Surrogate-model predictions

| compound | system | method | complex binding energy, Nb_Hf(0) + Sn_Hf(-2) → Nb_Hf–Sn_Hf(-2) [eV] |
|---|---|---|---|
| polar orthorhombic HfO2 | 1NN complex of Nb occupying one Hf site with Sn on the Hf sublattice | surrogate HSE06 | 0.23 |